an ML model of a dielectric-dependent hybrid + SOC gives the Ca0.5Pb0.5Zr0.5Ge0.5O3–NaSbO3 heterointerface on PrScO3(001) (remark: this method failed a lab check) a conduction band lineup (second layer measured from the first layer) of -3.1 eV.